According to ML-r2SCAN+rVV10, amorphous Zn69Ag20W11 oxide (remark: a learned potential made the glass) has a density of 6.4 g/cm3. According to ML-r2SCAN+rVV10, GeTeS glass (atomic ratio Ge:Te:S = 12:58:30) (remark: a learned potential made the glass) has a density of 4.7 g/cm3. According to ML-r²SCAN, SbBP glass (atomic ratio Sb:B:P = 25:57:18) (remark: a learned potential made the glass) has a density of 4.8 g/cm3. At the ML-r2SCAN+rVV10 level, Si–B–O–N glass (32.3 at.% Si, 6.2 at.% B, 36.9 at.% O and 24.6 at.% N) (remark: a learned potential made the glass) shows a density of 2.5 g/cm3. At the ML-r2SCAN+rVV10 level, B–Ba–O glass (29.1 at.% B, 13.7 at.% Ba and 57.3 at.% O) (remark: a learned potential made the glass) shows a density of 3.7 g/cm3. According to ML-r2SCAN+rVV10, Mg–Ca–O–N glass (30.7 at.% Mg, 25.1 at.% Ca, 20.8 at.% O and 23.4 at.% N) (remark: a learned potential made the glass) has a density of 2.8 g/cm3. At the ML-r2SCAN+rVV10 level, amorphous Ge15Al27As58 (remark: a learned potential made the glass) shows a density of 4.6 g/cm3. At the ML-r2SCAN+rVV10 level, amorphous Si53Ti35La12 oxynitride with 50% N (remark: a learned potential made the glass) shows a density of 3.8 g/cm3. At the ML-r2SCAN+rVV10 level, amorphous La45In29Ta26 oxide (remark: a learned potential made the glass) shows a density of 7.0 g/cm3. According to ML-r2SCAN+rVV10, Si–Hf–O glass (28.7 at.% Si, 4.7 at.% Hf and 66.7 at.% O) (remark: a learned potential made the glass) has a density of 3.0 g/cm3. According to ML-r2SCAN+rVV10, InAs glass (atomic ratio In:As = 45:55) (remark: a learned potential made the glass) has a density of 6.2 g/cm3. At the ML-r2SCAN+rVV10 level, amorphous Si57B26Zr17 oxide (remark: a learned potential made the glass) shows a density of 2.6 g/cm3.